Estimated by a model fitted to DFT

crystal & functional & remark & result \\
\hline
R-3m Sb(0001) on Pm-3m NdZn(110) & ML-predicted r2SCAN+rVV10 & - & work per unit area to separate the interface into two free surfaces 1.4 J m-2 \\
B(01$\bar{1}$2) (R$\bar{3}$m)/ScAlN$_2$(010) (Pmc2$_1$) [wurtzite (10-10)] & ML-predicted r2SCAN+rVV10 & - & work per unit area to separate the interface into two free surfaces 3.1 J m-2 \\
CuPd(110) on TiO2(100) (rutile structure) & ML-predicted r2SCAN+rVV10 & this method failed a lab check: a work of adhesion's change between two substrates & reversible work per unit area to separate the interface into two free surfaces 0.8 J m-2 \\
P6/mmm TaB2(0001) on Fm-3m NiSi2(111) & ML-predicted r2SCAN+rVV10 & - & work per unit area to separate the interface into two free surfaces 3.9 J m-2 \\
PtSb(10$\bar{1}$0) (P6$_3$/mmc)/LaN(100) (Fm$\bar{3}$m) & ML-predicted r2SCAN+rVV10 & this method failed a lab check: work of separation & work per unit area to separate the interface into two free surfaces 0.8 J m-2 \\
Ta$_2$GaC(0001) (P6$_3$/mmc)/Ta(111) (Im$\bar{3}$m) & ML-predicted r2SCAN+rVV10 & - & work per unit area to separate the interface into two free surfaces 4.5 J m-2 \\
R-3c NaNO3(0001) on Fm-3m Rb2Se(111) & ML-predicted r2SCAN+rVV10 & - & work per unit area to separate the interface into two free surfaces 0.3 J m-2 \\
NaBr(100) (Fm$\bar{3}$m)/BaCu$_2$S$_2$(100) (Pnma) & ML-predicted r2SCAN+rVV10 & - & work per unit area to separate the interface into two free surfaces 0.6 J m-2 \\
NiB(010) (Cmcm)/Cu$_3$Sn(001) (Pmmn) & ML-predicted r2SCAN+rVV10 & - & work per unit area to separate the interface into two free surfaces 2.2 J m-2 \\
Re(0001) on YB2(10−11) (aluminium diboride structure) & ML-predicted r2SCAN+rVV10 & this method has passed no lab check, and failed one on pairs that react & reversible work per unit area to separate the interface into two free surfaces 3.9 J m-2 \\
Zr$_2$Ni(211) (I4/mcm)/CdS(10$\bar{1}$0) (P6$_3$mc) & ML-predicted r2SCAN+rVV10 & this method failed a lab check: work of separation & work per unit area to separate the interface into two free surfaces 2.1 J m-2 \\
TaRu(110) (P4/mmm)/CuAu(001) (P4/mmm) & ML-predicted r2SCAN+rVV10 & - & work per unit area to separate the interface into two free surfaces 4 J m-2 \\